Q: What does ML-GGA-PBEsol give for the Ta-Co-Rh-Pd compound TaCoRhPd [Pmmm, #47]?
A: The bulk modulus is 263 GPa.

Q: What does ML-r²SCAN+rVV10 give for Rb3TlMo2Pd2S6O2 [Cm, #8]?
A: The hole mass is 2.02 m_e.

Task: estimate the ML-r²SCAN result for V3TiSe6 (vanadium titanium selenide) [R3, #146] (remark: without LO-TO splitting).
Answer: top optical phonon 283 cm⁻¹

Q: What does ML-r²SCAN+U give for Ca4ZrMn2CdPtO12 [I41/amd, #141]?
A: The hole mass is 2.49 m_e.

Q: What does ML-r²SCAN give for SrCa5Zr2Zn7Ga4 [I4/m]?
A: The predicted band gap is 0.00 eV.

Q: What does ML-r²SCAN give for manganese disulfide(010) surface [Fddd, #70] (from the bulk band edges)?
A: The ionization potential is 6.17 eV.

Task: estimate the ML-r²SCAN with HSE06 band edges result for a Sr-on-Y antisite in Sr2Y(GeO3)2F3 [Pbcn, #60] (remark: further charges may be stable).
Answer: transition level above valence band (0/-1) 1.66 eV

Q: What does ML-r²SCAN give for Ta9O21(AsO4) [I-4, #82]?
A: The electronic permittivity is 4.63.

Q: What does ML-r²SCAN+rVV10 give for ordered Hg0.125Cd0.875S [F-43m, #216]?
A: The mean linear thermal expansion at 300 K is 3.2 ppm/K.

Q: What does ML-r²SCAN+U give for CuMgV2O6 [P1]?
A: The bulk modulus is 155 GPa.

Q: What does ML-r²SCAN give for La and Si on each other's sites in Si4La2O [Fd-3m] (charge: 0)?
A: The energy to exchange two nearby atoms is 4.26 eV.

Task: estimate the ML-HSE06+D3 result for Lu8TeSe3O8 [C2/m, #12].
Answer: predicted band gap 2.31 eV

Task: estimate the ML-r²SCAN result for Li2MgNb4O8 (lithium magnesium niobium oxide) [R-3m, #166].
Answer: static permittivity 15.2

Q: What does ML-r²SCAN+rVV10 give for ScMoTcS6 (scandium molybdenum technetium sulfide) [P1, #1] (temperature: 300)?
A: The mean lattice thermal conductivity with one isotope of each element at 300 K by the Boltzmann equation in r2SCAN is 17.6 W/(m K).

Task: estimate the ML model of a dielectric-dependent hybrid + spin-orbit coupling result for the interface of LaGa0.75Sc0.25O3 with KTa0.5Sb0.5O3 on a (001) SrTiO3 substrate (remark: this method failed a lab check).
Answer: hole barrier from the first layer into the second 0.50 eV

Q: What does ML-r²SCAN+rVV10 give for amorphous WAlON (23.1 at.% W, 5.8 at.% Al, 57.6 at.% O and 13.5 at.% N) (remark: a learned potential made the glass)?
A: The density is 6.09 g/cm³.

Task: estimate the ML-HSE result for substitutional Sn on the Sb site in CsSrSb (cesium strontium antimonide) [P4/nmm, #129] (remark: further charges may be stable).
Answer: transition level above valence band (+1/0) 0.35 eV

Task: estimate the ML-r²SCAN+U result for PtNpVO6 (platinum neptunium vanadium oxide) [P21, #4].
Answer: bulk modulus 161 GPa

Task: estimate the ML-r²SCAN result for La3Ir2Sn4 [C2/m] (remark: without LO-TO splitting).
Answer: top optical phonon 190 cm⁻¹

Task: estimate the ML-DD-RSH-CAM result for Fe on Na's site in NaSB5O9 [P21/c] (remark: further charges may be stable).
Answer: transition level above valence band (+1/0) 5.59 eV

Q: What does ML-HSE give for LaLuTe3 (lanthanum lutetium telluride) [P4/mmm, #123]?
A: The predicted band gap is 0.04 eV.

Q: What does ML-r²SCAN give for Sr3Al2P4 [Pnnm]?
A: The mean lattice thermal conductivity with one isotope of each element at 300 K by the Boltzmann equation in r2SCAN is 3.9 W/(m K).

Task: estimate the ML-r²SCAN result for amorphous SiO2/HfO2 with an oxide layer of 75% Pb and 25% Ga (remark: a learned potential made the glass; this method failed a lab check; the HfO2 is largely crystalline).
Answer: threshold shift -0.769 V

Task: estimate the ML-r²SCAN result for the Sr-Ni-Pt-Al compound Sr2NiPt3Al4 [P-4m2, #115].
Answer: plasma frequency 4.48 eV

Q: What does ML-r²SCAN give for CaMgGe2O6 [C2/c]?
A: The energy of formation is -2.47 eV per atom.

Q: What does ML-r²SCAN+U give for calcium chromate(V) [P21212, #18]?
A: The shear modulus is 38.0 GPa.

Task: estimate the ML-r²SCAN with hybrid band edges result for a Sm0.6Sc0.4O1.5/GaN gate stack (remark: a learned potential made the glass; this method failed a lab check; 4f levels left out).
Answer: electron barrier 1.44 eV

Q: What does ML-r²SCAN give for sodalite-type Li4Be3(PO4)3Br?
A: The hole mass is 17.2 m_e.

Q: What does ML-r²SCAN+rVV10 with HSE06 band edges give for substitutional vanadium on the Mg site in Cu2MgSiTe3S [Cm, #8] (remark: further charges may be stable)?
A: The transition level above valence band (+1/0) is 0.26 eV.

Task: estimate the ML-r²SCAN+rVV10 with HSE06 band edges result for substitutional Sb on the S site in Ba2TiS4 (barium titanium sulfide) [P21/m, #11] (remark: further charges may be stable).
Answer: transition level above valence band (+1/0) 1.37 eV

Q: What does ML-r²SCAN, quasi-harmonic to first order give for Ba3Hf6ZrN10 [Pmmm]?
A: The mean linear thermal expansion at 300 K by r2SCAN is 7.6 10⁻⁶/K.

Q: What does ML-r²SCAN give for strontium lanthanum aluminate(001) surface [P42/nmc, #137]?
A: The ionization potential is 3.99 eV.